Estimates, from a fitted model

# ML-estimated volume per atom [Å³]; ML-estimated Young's modulus [GPa]; ML-estimated incompressibility [GPa]
Cs$_{2}$F$_{4}$H$_{5}$Ti 15.90 23 17.6
KLi$_{4}$MoO$_{6}$Rb 13.81 58 42.7
PAuH$_{9}$C$_{3}$F$_{3}$ 10.76 12 10.0
CaHg$_{4}$PbRh$_{3}$ 20.2 90 93
BaH$_{2}$O 14.67 50 35.4
BrC$_{2}$FeMnO$_{13}$ 16.43 28 21.6
NiO$_{6}$Se$_{2}$Zn 12.72 90 67
AuPbTm (Pnma, no. 62) 24.6 90 87